Estimates for ideal, clean interfaces

When the tetragonal MoO2(001)/cubic Pd(111) interface is calculated with ML-predicted r2SCAN+rVV10, the work of separation is 2.24 J/m^2.